Machine-learning estimates, not calculations

According to ML-predicted HSE06, a Ca–Te defect pair (Ca(Sn)–Te(O)) in rutile tin dioxide in P42/mnm has a complex binding energy (energy cost of separating the pair) for Ca(Sn)′′ + Te(O)× -> (Ca(Sn)-Te(O))′′ of 0.55 eV. According to estimated HSE06, a Fe–H defect pair (Fe(In)–H(i)) in indium phosphide (InP) has a complex binding energy (energy cost of separating the pair) for Fe(In)× + H(i)• -> (Fe(In)-H(i))• of 0.39 eV. According to estimated HSE06, a vacancy–Cu defect pair (V(Al)–Cu(i)) in alpha-alumina in R-3c has a complex binding energy (energy cost of separating the pair) for V(Al)′′′ + Cu(i)•• -> (V(Al)-Cu(i))′ of 4.11 eV. According to surrogate HSE06, a P–Si defect pair (P(O)–Si(Ga)) in β-gallium oxide in C2/m has a complex binding energy (energy cost of separating the pair) for P(O)••••• + Si(Ga)• -> (P(O)-Si(Ga))•••••• of -1.34 eV. According to surrogate HSE06, a Be–H defect pair (Be(C)–H(i)) in 4H-silicon carbide in P63mc has a complex binding energy (energy cost of separating the pair) for Be(C)′ + H(i)• -> (Be(C)-H(i))× of 2.13 eV. At the surrogate HSE06 level, Be on Y's site next to Zn on Y's site in cubic Y2O3 in Ia-3 shows a complex binding energy (energy cost of separating the pair) for E_F at the CBM of -0.35 eV. According to ML-predicted HSE06, a vacancy–vacancy defect pair (V(Hf)–V(Hf)) in ordered Hf0.5Zr0.5O2 in Pc (ordered alloy) has a complex binding energy (energy cost of separating the pair) for V(Hf)′′′′ + V(Hf)′′ -> (V(Hf)-V(Hf))′′′′′′ of -0.08 eV. At the estimated HSE06 level, Te on O's site next to Zr on Si's site in alpha-quartz SiO2 in P3221 shows a complex binding energy (energy cost of separating the pair) for Te(O)′ + Zr(Si)′ -> (Te(O)-Zr(Si))′′ of 1.14 eV. At the ML-estimated HSE06 level, P on Si's site next to interstitial Mn in diamond cubic Si in Fd-3m shows a complex binding energy (energy cost of separating the pair) for P(Si)• + Mn(i)• -> (P(Si)-Mn(i))•• of -0.32 eV. At the ML-estimated HSE06 level, interstitial Co next to interstitial Mn in diamond-cubic Ge in Fd-3m shows a complex binding energy (energy cost of separating the pair) for neutral defects of 0.47 eV. According to ML-HSE06, Cd on Cu's site next to a vacancy of Cu in Cu2O in Pn-3m has a complex binding energy (energy cost of separating the pair) for Cd(Cu)• + V(Cu)′ -> (Cd(Cu)-V(Cu))× of 1.28 eV. According to surrogate HSE06, a Be–N defect pair (Be(Ga)–N(i)) in gallium nitride (GaN) has a complex binding energy (energy cost of separating the pair) for Be(Ga)′ + N(i)• -> (Be(Ga)-N(i))× of 1.59 eV.